# Estimates from a network trained on simulations for possibly hypothetical materials

[ML-r²SCAN] neodymium yttrium germanide Nd2YGe2 (P4/mbm, no. 127): B0 = 71 GPa